## Pb2CdI6 (P-31m)
ML-r²SCAN+rVV10 results
bulk modulus: 15.3 GPa